Machine-learning estimates, not calculations

[ML-estimated HSE06] wurtzite ZnO, La at a site normally held by Zn and an empty O lattice site on neighbouring sites (remark: shallow levels aren't counted): transition level for +3/+1 relative to the VBM = 1.12 eV